According to ML-r²SCAN, PdRh6Ni5 [Cmmm] has an interband ε2 (0.5 eV) of 135.